## Pd2B (101)/TaN (10-11) (P-62m) junction
ML-r²SCAN+rVV10 results
remark: this method failed a lab check
ideal work of separation: 2.88 J/m²

## orthorhombic FeB4O7 (No. 31)
ML-DFT (r2SCAN) results
εs: 9.4

## orthorhombic Sn3InCaRb3 (No. 19)
ML-HSEsol results
enthalpy of formation: -0.37 eV atom⁻¹

## Cs2Li2SiO4 (P-1)
ML-DFT (r2SCAN) results
effective mass of a hole (m*h): 6.7 m₀